Estimated by a model fitted to DFT

Q: What does ML-HSE06 hybrid DFT give for Sn_i diffusion in SiC (space group F-43m) (3C, q=0)?
A: The migration barrier is 2.3 eV.

Task: estimate the ML-r2SCAN meta-GGA result for As_i diffusion in HfO2 (space group P2_1/c) (monoclinic, q=+5).
Answer: migration barrier 2.84 eV